orthorhombic monocalcium gallate in Imma, Ga-on-Ca antisite defect; ML-r²SCAN with HSE06 band edges (remark: further charges may be stable); trap level E_t − E_v (0/+) 3.94 eV
monoclinic GdV3O9 in C2/c; ML-DFT (r2SCAN); effective mass of holes 9.7 m_e
amorphous Si78Na22 oxynitride with 43% N; ML-DFT (r2SCAN) (remark: a learned potential made the glass); ε_s 6.72
melt-quenched amorphous aluminum magnesium oxynitride (Mg/(Al+Mg) = 0.08, N/(N+O) = 0.35); ML-DFT (r2SCAN) (remark: a learned potential made the glass); formation energy per atom (ΔE_f) -2.37 eV atom⁻¹
rhombohedral divanadium trisulfate; ML-r²SCAN+U; electron band mass 15.7 m_e
orthorhombic CsGdMgS3 in Cmcm; ML-DFT (r2SCAN); shear modulus 16.7 GPa
monoclinic Sr8Al3BSb4O24 in C2/m; ML-DFT (r2SCAN); static dielectric constant 19.3
Pt3Ga/GaN(000-1) Schottky junction; ML-r²SCAN with HSE06 band edges (remark: this method failed a lab check); n-type Schottky barrier 1.48 eV
HgInTeI in P3m1; ML-r²SCAN+rVV10; effective mass of holes 0.43 m_e
orthorhombic Na6Dy7Ni2Te2Au4 in Imm2; ML-DFT (r2SCAN); shear modulus 19.3 GPa
β-Zr2N2S(0001) covered by L12 Ni3Si(110); ML-r²SCAN+rVV10 with HSE06 band edges (remark: this method failed a lab check); n-type Schottky barrier 0.08 eV
amorphous Si76Y17Sc7 oxynitride with 30% N; ML-DFT (r2SCAN) (remark: a learned potential made the glass); formation energy per atom (ΔE_f) -2.48 eV atom⁻¹